# Approximate values from a learned model for known or invented materials (not first-principles results)

We ran ML-r2SCAN on Y4Zn5Au2O14 (P3) and found that its mean longitudinal polar phonon is 51.6 meV.

We ran ML-r²SCAN+rVV10 and r²SCAN on AlSiAs (Pmn21, no. 31) and found that its mean longitudinal polar phonon is 46.1 meV.

We ran ML-r²SCAN+rVV10 and r²SCAN on Zr2Si3Te4Se6 (C2/m, no. 12) and found that its mean longitudinal polar phonon is 28.9 meV.

When Zr3Ni4Sb2As2 (I-42m, no. 121) is calculated with ML-r2SCAN, the mean longitudinal polar phonon is 31.9 meV.

When Pr2Mn2O2SeS (P4mm, no. 99) is calculated with ML-r2SCAN, the mean longitudinal polar phonon is 37.2 meV.

We ran ML-r2SCAN on Na2NbCl7 (C2/c, no. 15) and found that its mean longitudinal polar phonon is 30.3 meV.

We ran ML-r2SCAN on ZnP2 (C2/c, no. 15) and found that its mean longitudinal polar phonon is 31.7 meV.

We ran ML-r2SCAN on KBaYCo2Sb2S5 (P21/c, no. 14) and found that its mean longitudinal polar phonon is 24.0 meV.

We ran ML-r²SCAN+rVV10 and r²SCAN on TeSe2S6N6 (P-1, no. 2) and found that its mean longitudinal polar phonon is 27.6 meV.

When BaZnO2 (P-4m2) is calculated with ML-r2SCAN, the mean longitudinal polar phonon is 51.8 meV.

We ran ML-r2SCAN on Ag2LaGaS4 (I-4) and found that its mean longitudinal polar phonon is 29.0 meV.

We ran ML-r2SCAN on LiMgAl2F9 (P-31m, no. 162) and found that its mean longitudinal polar phonon is 74.1 meV.

When BaSr2O3 (R3, no. 146) is calculated with ML-r2SCAN, the mean longitudinal polar phonon is 53.6 meV.

When MgGaBr3 (Pnma, no. 62) is calculated with ML-r²SCAN+rVV10 and r²SCAN, the mean longitudinal polar phonon is 19.4 meV.

We ran ML-r²SCAN+rVV10 and r²SCAN on ZnGa2Se3S (P1, no. 1) and found that its mean longitudinal polar phonon is 32.4 meV.

When Cs3Ag3Te2I2 (P1, no. 1) is calculated with ML-r2SCAN, the mean longitudinal polar phonon is 12.0 meV.